Estimated by a model fitted to DFT

1. Fm-3m HfC(100) on Pm-3m SrTiO3(110): surrogate r2SCAN+rVV10 (remark: this method failed a lab check: work of separation) interfacial work of separation 1.55 J m⁻²
2. film of hexagonal Tc(0001) on anti-ThCr2Si2-type La2BiO2(101): surrogate r2SCAN+rVV10 interfacial work of separation 2.04 J m⁻²
3. film of orthorhombic K2Se3(110) on trigonal Ag2BaS2(0001): surrogate r2SCAN+rVV10 interfacial work of separation 0.45 J m⁻²
4. film of tetragonal InBi(001) on tetragonal Zr3Te(100): surrogate r2SCAN+rVV10 interfacial work of separation 1.88 J m⁻²
5. film of β-Ag2MoO4(110) on orthorhombic ThSe2(100): surrogate r2SCAN+rVV10 interfacial work of separation 1.55 J m⁻²
6. film of trigonal Cs2PtC2(10-10) on loellingite FeAs2(010): surrogate r2SCAN+rVV10 interfacial work of separation 0.48 J m⁻²
7. film of cubic Sc3InN(111) on cubic Nb3Ge(111): surrogate r2SCAN+rVV10 interfacial work of separation 2.89 J m⁻²
8. film of cubic Li2AgSb(100) on rock-salt LiI(100): surrogate r2SCAN+rVV10 interfacial work of separation 0.34 J m⁻²
9. Cd(0001)/VB(101) (CrB type) stack: surrogate r2SCAN+rVV10 (remark: this method has passed no lab check, and failed one on pairs that react) interfacial work of separation 1.94 J m⁻²
10. film of orthorhombic Zr2Se(010) on hexagonal AuSn(10-10): surrogate r2SCAN+rVV10 interfacial work of separation 2.13 J m⁻²
11. Pm-3m SrTl(110) on C2/m Ga2O3(100): surrogate r2SCAN+rVV10 (remark: this method failed a lab check: work of separation) interfacial work of separation 1.2 J m⁻²
12. film of SnSe(100) (Pnma) on β-KBiS2(10-14): surrogate r2SCAN+rVV10 interfacial work of separation 0.38 J m⁻²
13. film of fcc Ag(110) on cubic SrZrO3(100): surrogate r2SCAN+rVV10 (remark: this method failed a lab check: work of separation) interfacial work of separation 1.12 J m⁻²
14. Fm-3m ZrB12(100) on Fm-3m Ni(100): surrogate r2SCAN+rVV10 interfacial work of separation 4.75 J m⁻²
15. film of CsCl-type ThTe(111) on hexagonal Nb3S4(10-10): surrogate r2SCAN+rVV10 interfacial work of separation 2.15 J m⁻²
16. film of hexagonal MoC(10-10) on tetragonal VNi3(112): surrogate r2SCAN+rVV10 interfacial work of separation 5.47 J m⁻²